Machine-learning estimates for real and hypothetical materials:

Task: estimate the ML-HSE06 result for C_Sn in orthorhombic ZnSnO₂F₂ (#51) (remark: further charges may be stable).
Answer: trap level Et − Ev (1−/0) 3.5 eV

Task: estimate the ML-r2SCAN result for the (10-10) surface of MoCu4In (P63mc).
Answer: energy of adsorption of CH₃ (r²SCAN meta-GGA) 0.4 eV

Task: estimate the ML-r2SCAN result for the (101̄) facet of triclinic La₄Sc₄AsSe₁₀F (#1).
Answer: specific surface energy 0.6 J/m2

Task: estimate the ML-r2SCAN+rVV10 result for a Bi(0001) coating on Ni₂B(112) (CuAl2 structure) (remark: this method failed a lab check).
Answer: interface separation energy 1.7 J/m2